# Neural-network predictions for known or invented materials

Q: What does ML-HSE give for substitutional Se on the F site in BaZnGaF₇ in P2₁/c (remark: further charges may be stable)?
A: The transition level above valence band (+1/0) is 3.09 eV.

Task: estimate the ML-r²SCAN result for F-terminated diamond (100) with a WIr overlayer.
Answer: interface energy -1.01 J/m²

Q: What does ML-r2SCAN+rVV10 with HSE06 band edges give for Ir (111) bonded to Ga₂O₃ (112̄0) (corundum structure)?
A: The electron barrier is 1.27 eV.

Q: What does ML-HSE give for BaB2Se6 in C2/m?
A: The electronic permittivity is 5.55.

Q: What does ML-r²SCAN give for SrLaMg₂Ni in P4/mmm?
A: The plasma frequency is 3.31 eV.

Task: estimate the ML-r²SCAN result for a (010) slab of TcRh in Pnma.
Answer: adsorption energy of H by r2SCAN -0.67 eV

Q: What does an ML model of a dielectric-dependent hybrid+SOC give for β-Al0.5Ga1.5O3/β-Al0.75In0.5Ga0.75O3 on β-Al1.5In0.25Ga0.25O3(010) (remark: this method failed a lab check)?
A: The electron barrier from the first layer into the second is -0.61 eV.

Q: What does ML-r²SCAN give for the Fe_Pt–Pt_Fe double antisite in FePt₂ in I4/mcm (charge: 0)?
A: The energy to exchange two nearby atoms is 0.68 eV.